Estimated by a model fitted to DFT

ML-estimated HSE06 run on wurtzite AlN [P63mc], Ca_Al-Sn_Al pair (remark: shallow levels aren't counted) finished: transition level above valence band (0/-2) = 4.9 eV
estimated HSE06 run on α-quartz SiO2 [P3221], As replacing a Si atom next to a K interstitial (remark: shallow levels aren't counted) finished: location of ε(0/-2) above the valence band edge = 7.1 eV
estimated HSE06 run on wurtzite GaN, F_N-Zr_Ga pair (remark: shallow levels aren't counted) finished: +3/+1 thermodynamic level (from VBM) = 1.89 eV
ML-estimated HSE06 run on rhombohedral LaAlO3, In_Al-Mg_La pair (remark: shallow levels aren't counted) finished: transition level above valence band (+2/+1) = 0.1 eV
ML-estimated HSE06 run on α-Al2O3, Ga substituting for Al paired with a single Te atom replacing O at nearest-neighbour distance (remark: shallow levels aren't counted) finished: location of ε(+4/+3) above the valence band edge = 0.59 eV
ML-estimated HSE06 run on diamond (C), Ge_C-Sb_C pair (remark: shallow levels aren't counted) finished: +2/+1 ionization level above the VBM = 0.11 eV
estimated HSE06 run on hexagonal La2O3, Ga_La-Ge_La pair (remark: shallow levels aren't counted) finished: +1/-1 level, VBM-referenced = 3.41 eV
estimated HSE06 run on monoclinic HfO2 [P21/c], H interstitial directly beside an extra Li atom between lattice sites (remark: shallow levels aren't counted) finished: location of ε(+2/0) above the valence band edge = 3.71 eV
ML-predicted HSE06 run on cubic Y2O3, B_Y-F_O pair (remark: shallow levels aren't counted) finished: transition level above valence band (+2/+1) = 0.71 eV
estimated HSE06 run on Hf0.5Zr0.5O2 in hafnia's polar orthorhombic form, with Hf and Zr in alternate (001) planes, Re occupying one Hf site next to Te on the O sublattice (remark: shallow levels aren't counted) finished: E(-2/-3) − E_VBM = 5.03 eV
ML-estimated HSE06 run on m-ZrO2, W on Zr's site next to interstitial Na (remark: shallow levels aren't counted) finished: transition level for +2/+1 relative to the VBM = 3.31 eV
ML-predicted HSE06 run on diamond cubic Si, Fe_i interstitial beside a Cu_i interstitial (remark: shallow levels aren't counted) finished: ε(+1/0) − E_V = 0.92 eV